compound, symmetry, system, theory, remark, result
TaC(100)/1L WSi2N4 contact, -, -, ML-r²SCAN+rVV10, -, unrelaxed W_sep 0.44 J/m2
TiPt3 on SiGe(001), -, -, ML-r2SCAN, -, interfacial energy 0.15 J/m2
amorphous (SrO)0.469(SiO2)0.413(Y2O3)0.117, -, -, ML-HSE06, a learned potential made the glass, estimated Eg including tail states 5.20 eV
D8m W5Si3(101) on top of orthorhombic Sc2Te3(001), -, -, ML-r²SCAN+rVV10 with HSE06 band edges, this method failed a lab check, n-type SBH 0.18 eV
orthorhombic KCuO2(110) on rhombohedral NiBr2(0001), -, -, ML-r²SCAN+rVV10, this method failed a lab check, ideal work of separation (W_sep) 0.24 J/m2
In0.4375Ga0.5625As/GaSb on InP(001), -, -, ML-HSE06 + SOC, this method failed a lab check, valence-band edge of In0.4375Ga0.5625As above that of GaSb -0.80 eV
Be2GeCN4, I-4, "(213) surface, from the bulk band edges", ML-r2SCAN, -, IP 6.75 eV
Ir52Ti48 glass, -, -, ML-r2SCAN, a learned potential made the glass, density 12.61 g/cm^3
potassium hexachlorohafnate(IV), "P21/c, No. 14", -, ML-r²SCAN+rVV10, -, effective mass of a hole (m*h) 5.2 mₑ
Na2ZnSn3Ir2, Cmcm, -, ML-HSE06, -, estimated band gap 0.00 eV
Ba6Rh5, "Amm2, No. 38", -, ML-r2SCAN, -, shear modulus of elasticity 12.0 GPa
BaCo2In9, "P6/mmm, No. 191", -, ML-PBEsol + SOC, -, electron-phonon resistivity at 300 K 34.6 uOhm cm
"SiO2/HfO2 (amorphous, oxide dipole layer with Y/Dy = 75/25)", -, -, ML-r2SCAN, a learned potential made the glass; this method failed a lab check; the HfO2 is largely crystalline, threshold voltage shift -0.390 V
NiB contact on c-BN(110), -, -, ML-r²SCAN with HSE06 band edges, this method failed a lab check, n-type SBH 2.91 eV
PbTi0.25Zr0.75O3/SrTi0.25Zr0.75O3 heterojunction (substrate: SrZrO3(001)), -, -, an ML model of a dielectric-dependent hybrid + SOC, this method failed a lab check, conduction-band edge of SrZr0.75Ti0.25O3 above that of PbZr0.75Ti0.25O3 0.36 eV
elemental antimony, "R-3m, No. 166", osmium dissolved at low concentration, ML-r²SCAN+rVV10, -, heat of solution with respect to the pure elemental solute 2.20 eV
Ga0.75In0.25P/Ga0.5625Al0.4375As heterojunction (substrate: Ge(110)), -, -, ML-HSE06 + SOC, this method failed a lab check, conduction-band edge of Al0.4375Ga0.5625As above that of In0.25Ga0.75P 0.15 eV
PdTe2/1L GaTe contact, -, -, ML-r²SCAN+rVV10, -, unrelaxed W_sep 0.26 J/m2
Li2BaSnTe4, I-42m, -, ML-HSE06, -, estimated band gap 1.18 eV
P0.6Ta0.4O2.5 on GaAs, -, -, ML-r²SCAN with hybrid band edges, a learned potential made the glass; this method failed a lab check, electron barrier height 1.80 eV
IrGe, "P63/mmc, No. 194", "Va(Ge)^{0}, Ge-rich", ML-r2SCAN, -, E_f 2.55 eV
Mg2CdSn9B12O30, Pm, -, ML-r²SCANh, -, estimated band gap 3.30 eV
amorphous P39Se35Te26, -, -, ML-r²SCAN+rVV10, a learned potential made the glass, E 17.3 GPa
amorphous W43Al30B27 oxide, -, -, ML-r²SCAN+rVV10, a learned potential made the glass, density 4.24 g/cm^3
P42/nmc HfO2(001) on F-43m ZnSe(110), -, -, ML-r²SCAN+rVV10 with HSE06 band edges, -, valence-band edge of HfO2 above that of ZnSe -3.01 eV
C7H3F2NO, P-1, -, ML-r²SCAN+rVV10, -, effective mass of a hole (m*h) 6.1 mₑ
SrY2C4N8, "P1, No. 1", "Va(N)^{0}, N-rich", ML-r2SCAN, -, E_f 2.84 eV
RbNa2BS3, "Pmmn, No. 59", -, ML-HSE06, -, estimated band gap 3.62 eV
La3Ni6Zn5, "Immm, No. 71", -, ML-r²SCAN+rVV10, -, formation enthalpy -0.31 eV/atom
Rb3CePu2S6, "C2/m, No. 12", -, ML-r²SCAN+rVV10, -, me* 17.8 mₑ
amorphous Ge10Si10As80 (at.%), -, -, ML-r²SCAN+rVV10, a learned potential made the glass, density 4.56 g/cm^3
rhombohedral CuInO2(11-20) covered by orthorhombic LaRhO3(100), -, -, ML-r²SCAN+rVV10 with HSE06 band edges, -, valence-band edge of LaRhO3 above that of CuInO2 -0.09 eV